Estimated by a model fitted to DFT

- Fm3̄m ScB₁₂(110) with an I4/mmm NbGa₃(001) overlayer: estimated r2SCAN+rVV10 interfacial work of separation 3.44 J m-2
- Pnma LaAsTe(101) on I4/mmm Ba3In2O6(001): estimated r2SCAN+rVV10 interfacial work of separation 0.89 J m-2
- P6₃/mmc TaS₂(0001) with a P6̄2m TaN(112̄0) overlayer: estimated r2SCAN+rVV10 interfacial work of separation 0.45 J m-2
- Zr(0001)/VSi-terminated V₃Si(001) interface: estimated r2SCAN+rVV10 (remark: this method has passed no lab check, and failed one on pairs that react) interfacial work of separation 4.23 J m-2
- Pm3̄m Sc₃InN(110) with a Cmcm TiSi₂(010) overlayer: estimated r2SCAN+rVV10 interfacial work of separation 2.58 J m-2
- P4₂/mnm MgTa₂O₆(101) with a P2₁/m ZrS₃(001) overlayer: estimated r2SCAN+rVV10 interfacial work of separation 0.24 J m-2
- Pt(001) on SiO2(001) (α-cristobalite structure): estimated r2SCAN+rVV10 (remark: this method failed a lab check: a work of adhesion's change between two substrates) interfacial work of separation 1.85 J m-2
- Fm3̄m SrS(100) with a Pnma MgB₄(001) overlayer: estimated r2SCAN+rVV10 interfacial work of separation 0.91 J m-2
- Fm-3m Ni(111) on P-3m1 Li2CeP2(0001): estimated r2SCAN+rVV10 (remark: this method failed a lab check: work of separation) interfacial work of separation 2.08 J m-2
- Imm2 Cu₂SnTe₃(101) with a Fm3̄m Cu(111) overlayer: estimated r2SCAN+rVV10 interfacial work of separation 1.52 J m-2
- Fm3̄m Mg₂Si(110) with a F4̄3m YPtSb(100) overlayer: estimated r2SCAN+rVV10 interfacial work of separation 1.47 J m-2
- Fm3̄m Mg₂Sn(110) with a Pm3̄m BaMoO₃(100) overlayer: estimated r2SCAN+rVV10 (remark: this method failed a lab check: work of separation) interfacial work of separation 1.34 J m-2
- Immm RbO(011) with a R3̄c InF₃(101̄4) overlayer: estimated r2SCAN+rVV10 interfacial work of separation 0.76 J m-2
- Fm3̄m Ca(100) with a P6̄m2 TaN(101̄0) overlayer: estimated r2SCAN+rVV10 interfacial work of separation 2.11 J m-2
- P3̄m1 Ag₂BaS₂(101̄1) with a Pnma ZrPtGe(001) overlayer: estimated r2SCAN+rVV10 (remark: this method failed a lab check: work of separation) interfacial work of separation 1.31 J m-2
- Pm3̄m TaIr₃(111) with an I4/mcm TiSb₂(112) overlayer: estimated r2SCAN+rVV10 interfacial work of separation 3.19 J m-2
- Pbam Bi₂Al₄O₉(100) with an Amm2 BaTiO₃(010) overlayer: estimated r2SCAN+rVV10 interfacial work of separation 1.07 J m-2
- Fm3̄m K₂Te(110) with a C2/m Gd₃BiO₃(100) overlayer: estimated r2SCAN+rVV10 interfacial work of separation 0.72 J m-2
- Pm-3m HoHg(100) on I-43d Y2C3(100): estimated r2SCAN+rVV10 interfacial work of separation 2.77 J m-2
- Cmcm ZrSi₂(010) with a Fm3̄m Ir(110) overlayer: estimated r2SCAN+rVV10 interfacial work of separation 6.06 J m-2
- I4/mmm TiH2(112) on P6/mmm La10Si8O3(10-10): estimated r2SCAN+rVV10 interfacial work of separation 1.96 J m-2
- P63/mmc Zr(10-11) on P31c Ge3N4(10-10): estimated r2SCAN+rVV10 (remark: this method failed a lab check: work of separation) interfacial work of separation 4.34 J m-2
- Pnma SrV₂O₆(100) with a Pmn2₁ AgCu₂PS₄(010) overlayer: estimated r2SCAN+rVV10 interfacial work of separation 0.34 J m-2
- P6/mmm ScB₂(101̄1) with a P4/mmm PdHg(101) overlayer: estimated r2SCAN+rVV10 interfacial work of separation 2.35 J m-2